Neural-network predictions for materials that may not exist (not simulated directly).

ML-r2SCAN+rVV10 with HSE06 band edges run on monoclinic Nb6C5 (021)/cubic InSb (110) contact (remark: this method failed a lab check) finished: electron Schottky barrier = -0.18 eV
ML-r2SCAN+rVV10 with HSE06 band edges run on cubic Al (100)/hexagonal Al5C3N (0001) contact (remark: this method failed a lab check) finished: electron Schottky barrier = 0.82 eV
ML-r2SCAN+rVV10 with HSE06 band edges run on cubic Ir (100)/tetragonal ZnSnAs2 (110) contact (remark: this method failed a lab check) finished: electron Schottky barrier = 0.03 eV
ML-r2SCAN+rVV10 with HSE06 band edges run on hexagonal YCu5 (10-10)/orthorhombic Sr3SiO (100) contact (remark: this method failed a lab check) finished: electron Schottky barrier = 0.67 eV
ML-r2SCAN+rVV10 with HSE06 band edges run on tetragonal Pt3Ge (101)/cubic AlAs (110) contact (remark: this method failed a lab check) finished: electron Schottky barrier = 0.89 eV
ML-r2SCAN+rVV10 with HSE06 band edges run on Fm-3m LaBi(100) on Fd-3m MgRh2O4(100) (remark: this method failed a lab check) finished: electron Schottky barrier = 1.52 eV
ML-r2SCAN+rVV10 with HSE06 band edges run on cubic Pd (100)/cubic Mg3NF3 (100) contact (remark: this method failed a lab check) finished: electron Schottky barrier = 2.96 eV
ML-r2SCAN+rVV10 with HSE06 band edges run on Fm-3m TiN(100) on Pnma SrCaSn(101), fit 3 (remark: this method failed a lab check) finished: electron Schottky barrier = 0.30 eV